Surrogate-model predictions

ML-predicted r²SCAN+rVV10 predicts that hexagonal Pt2Si3(10-10) on cubic YbIn(100) has a work of separation per unit area of 2.52 J m⁻².